{"formula": "AuLi₃O₂", "sg": "P4₂/mnm", "case": "interstitial hydrogen (Hᵢ)", "xc": "an ML model of the study of a defect (r²SCAN, against HSE06's band edges)", "remark": "further charges may be stable", "defect's formation energy in mid-gap, under the growth that favours it [eV]": 1.96}
{"formula": "Y₂SiO₅ (1̄11) covered by Cu₃Au (111)", "xc": "ML-r²SCAN+rVV10 with HSE06 band edges", "electron barrier [eV]": 3.21}
{"formula": "Cu₂Ga₃Hf₂", "sg": "Cmcm", "xc": "ML-r²SCAN", "plasma frequency [eV]": 3.15}
{"formula": "HLaMgSn", "sg": "P3m1", "xc": "ML-r²SCAN", "energy of formation [eV per atom]": -0.69}
{"formula": "a-Zr₁₄As₁₈Se₆₈", "xc": "ML-r²SCAN with HSE06's shift", "remark": "a learned potential made the glass; this method failed a lab check", "estimated Tauc gap [eV]": 1.55}
{"formula": "amorphous 39.7Y₂O₃·52.9SiO₂·7.4Ta₂O₅", "xc": "ML-r²SCAN", "remark": "a learned potential made the glass", "estimated gap with tail states [eV]": 4.31}
{"formula": "CoHoO₆Te", "sg": "P312", "case": "holmium diffusion via vacancies, ion charge: 3, path: the easiest", "xc": "ML-r²SCAN+U on a learned potential's paths", "migration barrier [eV]": 3.37}
{"formula": "GaLiO₈Se₂", "sg": "C2/m", "xc": "ML-r²SCAN", "mean electron mass [electron masses]": 0.51}
{"formula": "In2Ti2O7", "sg": "C2/m", "case": "Pd on Ti's site", "xc": "ML-HSE", "remark": "further charges may be stable", "transition level above valence band (+1/0) [eV]": 1.49}
{"formula": "Cu₂IrO₆Pt", "sg": "Cc", "case": "neutral vacancy on the oxygen sublattice (VO), O-rich", "xc": "ML-r²SCAN", "defect formation energy [eV]": 2.35}
{"formula": "a-Al₀.₈Tm₀.₂O₁.₅/4H-SiC stack", "xc": "ML-r²SCAN with hybrid band edges", "remark": "a learned potential made the glass; this method failed a lab check; 4f levels left out", "electron barrier [eV]": 0.90}
{"formula": "amorphous Ge67Al33 oxynitride with 28% N", "xc": "an ML model of a learned potential", "density [g/cm³]": 3.63}
{"formula": "a-Ga₁₆Ge₂₈Te₂₃Se₃₃", "xc": "ML-r²SCAN with HSE06's shift", "remark": "a learned potential made the glass; this method failed a lab check", "estimated Tauc gap [eV]": 0.86}
{"formula": "ScPd₃/AlGaN₂ (0001) interface", "xc": "ML-r²SCAN", "interface energy [J/m²]": 1.17}
{"formula": "SnSrTe₂", "sg": "P4/mmm", "case": "neutral vacancy on the strontium sublattice (VSr), Sr-rich", "xc": "ML-r²SCAN+rVV10", "defect formation energy [eV]": 4.21}
{"formula": "GeRu", "sg": "P2₁3", "case": "antimony-on-germanium substitution (SbGe), under the most favorable growth conditions for the defect", "xc": "ML-r²SCAN with HSE06 band edges", "remark": "further charges may be stable", "formation energy with Fermi level in mid gap [eV]": 0.84}